# Neural-network predictions for known or invented materials (not first-principles results)

We ran ML-r2SCAN+rVV10 on NbP (001) covered by LiPd (10-10) (remark: this method failed a lab check) and found that its work of separation is 3.84 J/m².
We ran ML-r2SCAN+rVV10 on KTbS2 (10-11) covered by Ba2OTe (001) (remark: this method failed a lab check) and found that its work of separation is 0.31 J/m².
When Co2MnSn (100) covered by HgI2 (001) is calculated with ML-r2SCAN+rVV10 (remark: this method failed a lab check), the work of separation is 1.53 J/m².
When olivine Mg2GeO4 (010) covered by SrPd5 (11-21) is calculated with ML-r2SCAN+rVV10 (remark: this method failed a lab check), the work of separation is 1.48 J/m².
When R3m NiS(11-20) on P-3m1 CaI2(0001) is calculated with ML-r2SCAN+rVV10 (remark: this method failed a lab check), the work of separation is 0.18 J/m².
We ran ML-r2SCAN+rVV10 on rhombohedral InSe (0001) covered by CuAu3 (110) (remark: this method failed a lab check) and found that its work of separation is 0.77 J/m².
We ran ML-r2SCAN+rVV10 on ScAlAs2 (100) (Pmc21) [wurtzite (11-20)] covered by ZnSiN2 (120) (remark: this method failed a lab check) and found that its work of separation is 1.96 J/m².
When BeSiN2 (010) covered by AlGa3N4 (010) [wurtzite (11-20)] is calculated with ML-r2SCAN+rVV10 (remark: this method failed a lab check), the work of separation is 4.04 J/m².
When ScNi2 (100) covered by SrAs (10-10), coincidence cell 3 is calculated with ML-r2SCAN+rVV10 (remark: this method failed a lab check), the work of separation is 2.34 J/m².
We ran ML-r2SCAN+rVV10 on Fm-3m NaCl(100) on P-62m SrAs(10-10) (remark: this method failed a lab check) and found that its work of separation is 0.53 J/m².
We ran ML-r2SCAN+rVV10 on InS (010) covered by Sb (0001) (remark: this method failed a lab check) and found that its work of separation is 0.39 J/m².
When ThSe (100) covered by Rb2S (111) is calculated with ML-r2SCAN+rVV10 (remark: this method failed a lab check), the work of separation is 0.37 J/m².